Estimated by a model fitted to DFT

According to surrogate r2SCAN+rVV10, TaN (10-11) [P-6m2] grown on CuRhO2 (01-12) [R-3m] (remark: this method failed a lab check: work of separation) has a W_sep of 3.71 J/m².
At the surrogate r2SCAN+rVV10 level, Pb (001) on top of O-ended delafossite-type PtCoO2 (0001) (remark: this method has passed no lab check, and failed one on pairs that react) shows a W_sep of 2.27 J/m².
At the surrogate r2SCAN+rVV10 level, Fm-3m Cu(110) on Imma Zn2SnO4(001) [spinel (100)] (remark: this method failed a lab check: work of separation) shows a W_sep of 1.8 J/m².
According to surrogate r2SCAN+rVV10, BaAgSb (10-10) [P63/mmc] grown on Ag2GeO3 (010) [P212121] has a W_sep of 2 J/m².
At the surrogate r2SCAN+rVV10 level, K (111) [Im-3m] grown on LuNbO4 (22-1) [C2/c] (remark: this method failed a lab check: work of separation) shows a W_sep of 0.66 J/m².
According to surrogate r2SCAN+rVV10, CuAu (110) [P4/mmm] grown on BaMg2P2 (10-11) [P-3m1] (remark: this method failed a lab check: work of separation) has a W_sep of 1.28 J/m².
According to surrogate r2SCAN+rVV10, Ta3B2 (110) [P4/mbm] grown on BeSe (110) [F-43m] (remark: this method failed a lab check: work of separation) has a W_sep of 1.94 J/m².
At the surrogate r2SCAN+rVV10 level, Rb2S (110) [Fm-3m] grown on SnO2 (110) [P42/mnm] shows a W_sep of 0.84 J/m².
According to surrogate r2SCAN+rVV10, Pd(001) on Y2Si2O7(110) (thortveitite structure) (remark: this method failed a lab check: a work of adhesion's change between two substrates) has a W_sep of 1.16 J/m².
According to surrogate r2SCAN+rVV10, P63/mmc Co(0001) on P6/mmm HfB2(11-20) has a W_sep of 4.2 J/m².
According to surrogate r2SCAN+rVV10, Imma BaAg2(011) on Pnma SnSe(100) (remark: this method failed a lab check: work of separation) has a W_sep of 0.87 J/m².
At the surrogate r2SCAN+rVV10 level, C (110) [Fd-3m] grown on LiC (011) [Immm] shows a W_sep of 0.53 J/m².
According to surrogate r2SCAN+rVV10, MoSi2 (110) [I4/mmm] grown on TaAs (101) [I41md] has a W_sep of 2.89 J/m².
According to surrogate r2SCAN+rVV10, Cu (111) on top of C49-type HfSi2 (101) (remark: this method has passed no lab check, and failed one on pairs that react) has a W_sep of 2.95 J/m².
At the surrogate r2SCAN+rVV10 level, TmAu (110) [Pm-3m] grown on Bi (01-12) [R-3m] shows a W_sep of 1.65 J/m².
At the surrogate r2SCAN+rVV10 level, ThIr5 (11-21) [P6/mmm] grown on P (010) [Cmce] (remark: this method failed a lab check: work of separation) shows a W_sep of 2.67 J/m².